A fitted model's guesses for known or invented materials (not simulated directly).

KVS3 (P21/m, #11) / ML-HSE06 / predicted band gap: 1.07 eV